Estimates for ideal, clean interfaces

Within surrogate r2SCAN+rVV10, aluminum fluoride (11-20) (R-3c) covered by sodium(100) (Im-3m) (remark: this method failed a lab check: work of separation) is found to have a work of separation W_sep of 0.7 J/m².